Formula	Functional	Remark	Zero-frequency dielectric constant
melt-quenched amorphous Sn0.39Mg0.37Si0.19Ga0.05O1.6	ML-DFT-r2SCAN	a learned potential made the glass	11